Machine-learning estimates, not calculations

| crystal | method | remark | work of separation W_sep [J/m^2] |
|---|---|---|---|
| film of Ta3AlC2 (0001) on ZrNi3 (10-10) | ML-r2SCAN+rVV10 | - | 5.25 |
| film of RbSmO2 (0001) on ZrGeO4 (112) | ML-r2SCAN+rVV10 | - | 0.71 |
| film of V (100) on TiS2 (0001) | ML-r2SCAN+rVV10 | this method failed a lab check: work of separation | 3.33 |
| film of InAs (110) on Na3OCl (110) | ML-r2SCAN+rVV10 | - | 1.01 |